Estimated by a model fitted to DFT

With surrogate r²SCAN+rVV10, we obtain for SiSe2 (010) on a LaOCl (001) substrate a work of separation per unit area of 0.38 J/m^2. Calculations on the Zn (0001)/corundum-type In2O3 (01−12) interface with surrogate r²SCAN+rVV10 (remark: this method failed a lab check: a work of adhesion's change between two substrates) yield an interface separation energy of 1.2 J/m^2. Calculations on MoSi2 (101) on a ZrS3 (001) substrate with surrogate r²SCAN+rVV10 (remark: this method failed a lab check: work of separation) yield a work of separation per unit area of 0.91 J/m^2. With surrogate r²SCAN+rVV10, we obtain for HfH2 (101) on an AuZn (111) substrate a work of separation per unit area of 2.04 J/m^2. With surrogate r²SCAN+rVV10, we obtain for ScAl3C3 (0001) on an AlInAs2 (112) [zincblende (110)] substrate a work of separation per unit area of 1.9 J/m^2. Calculations on Ba5Nb4O15 (0001) on a LiCoO2 (0001) substrate with surrogate r²SCAN+rVV10 yield a work of separation per unit area of 2.02 J/m^2. Calculations on HfGe2 (010) on a ZnCr2O4 (100) substrate with surrogate r²SCAN+rVV10 (remark: this method failed a lab check: work of separation) yield a work of separation per unit area of 2.82 J/m^2. With surrogate r²SCAN+rVV10, we obtain for GdScO3 (001) on an AgI (110) substrate a work of separation per unit area of 0.53 J/m^2. Calculations on Pm-3m Ti3AlN(110) on Pnma ScAlO3(001) with surrogate r²SCAN+rVV10 (remark: this method failed a lab check: work of separation) yield a work of separation per unit area of 2.68 J/m^2. With surrogate r²SCAN+rVV10, we obtain for Zr3Te (110) on an Al (110) substrate a work of separation per unit area of 3.9 J/m^2. Calculations on PtCoO2 (0001) on a LiF (100) substrate with surrogate r²SCAN+rVV10 (remark: this method failed a lab check: work of separation) yield a work of separation per unit area of 0.98 J/m^2. With surrogate r²SCAN+rVV10, we obtain for BaNbO3 (100) on a Ni3P (110) substrate a work of separation per unit area of 1.95 J/m^2. Calculations on Fm-3m BaF2(111) on F-43m InAs(110) with surrogate r²SCAN+rVV10 yield a work of separation per unit area of 0.29 J/m^2. Calculations on WB (001) on a LaS (100) substrate with surrogate r²SCAN+rVV10 yield a work of separation per unit area of 2.05 J/m^2. Calculations on LaTe (100) on a BaSe (100) substrate with surrogate r²SCAN+rVV10 (remark: this method failed a lab check: work of separation) yield a work of separation per unit area of 1.01 J/m^2. With surrogate r²SCAN+rVV10, we obtain for Pm-3m Fe4N(100) on Fm-3m LaBi(100) a work of separation per unit area of 1.99 J/m^2. Calculations on Cu3Al (100) on a Ni3S2 (01-12) substrate with surrogate r²SCAN+rVV10 yield a work of separation per unit area of 2.43 J/m^2. Calculations on AcH2 (111) on a TiGe2 (001) substrate with surrogate r²SCAN+rVV10 yield a work of separation per unit area of 1.8 J/m^2. With surrogate r²SCAN+rVV10, we obtain for HoRh (110) on a TaSi2 (0001) substrate a work of separation per unit area of 3.51 J/m^2. With surrogate r²SCAN+rVV10, we obtain for TiGe2 (111) on a Mo3B2 (100) substrate a work of separation per unit area of 3.86 J/m^2. Calculations on YNiBi (100) on a cubic CdSe (110) substrate with surrogate r²SCAN+rVV10 yield a work of separation per unit area of 1.1 J/m^2. Calculations on PtSe2 (0001) on a Zn (10-10) substrate with surrogate r²SCAN+rVV10 yield a work of separation per unit area of 0.62 J/m^2. Calculations on Ni3Sn4 (001) on a ZrGe2 (010) substrate with surrogate r²SCAN+rVV10 yield a work of separation per unit area of 2.3 J/m^2. Calculations on Cr5B3 (112) on a CsN3 (100) substrate with surrogate r²SCAN+rVV10 (remark: this method failed a lab check: work of separation) yield a work of separation per unit area of 1.31 J/m^2.